Surrogate-model predictions

Calculations on AgAlS<sub>2</sub> (110)/MgSiAs<sub>2</sub> (110) with ML-r²SCAN+rVV10 yield a separation work of 1.34 J m⁻².
With ML-r²SCAN+rVV10, we obtain for Sr (10-10)/SrCl<sub>2</sub> (111) (remark: this method failed a lab check: work of separation) a separation work of 0.25 J m⁻².
With ML-r²SCAN+rVV10, we obtain for NdMg<sub>2</sub> (110)/CoGe (100) a separation work of 2.91 J m⁻².
With ML-r²SCAN+rVV10, we obtain for Ba<sub>2</sub>NF (0001)/RbDyS<sub>2</sub> (0001) a separation work of 0.32 J m⁻².